At the ML-HSE06 hybrid DFT level, the (011) KMoO4H surface [P21/c] (from the bulk band edges) shows an electron affinity of 2.41 eV.
At the ML-r2SCAN meta-GGA level, the (001) Al2CdGeAs4 surface [I-42m] (from the bulk band edges) shows an electron affinity of 3.96 eV.
At the ML-HSE06 hybrid DFT level, the (110) Ag2Ga4ZnSe4S4 surface [Cmm2] (from the bulk band edges) shows an electron affinity of 4.33 eV.
According to ML-r2SCAN meta-GGA, the (01-15) Yb2Li2CsCl7 surface [R-3m] (from the bulk band edges) has an electron affinity of 1.93 eV.